Task: estimate the ML-r2SCAN meta-GGA result for Rh$_2$Pt$_9$Au (P4/mmm, #123).
Answer: volume 15.2 Å3/atom